Compound  Symmetry  Theory  Remark  Result
tetragonal NiAu2Zn5  I4/mmm  ML-DFT-r2SCAN  -  reflectance (450 nm) 61 %
Ce3Ge3Cl2  C2/m  ML-r2SCAN+rVV10  -  reflectance (450 nm) 37 %
LaErIn6Ir2Rh2  P4/mmm  ML-DFT-r2SCAN  -  resistivity times mean free path along worst axis 28 ×10⁻¹⁶ Ω m²
N10K6F4O4  P21/c  ML-r2SCAN+rVV10  -  distance to the next conduction band 0.0 eV
tetragonal Mg2ZrSe4  P42/ncm  ML-DFT-r2SCAN  -  volume 25 Å³ per atom
tetragonal Tm2MgIn12Sn10  I4mm  ML-DFT-r2SCAN  -  bulk over shear modulus 4.1
osmium (0001) on a gallium nitride (10−10) substrate  -  ML-r2SCAN+rVV10  this method failed a lab check  contact angle 109 degrees
FeCoGa  P4222  ML-DFT-r2SCAN  -  universal anisotropy index 1.8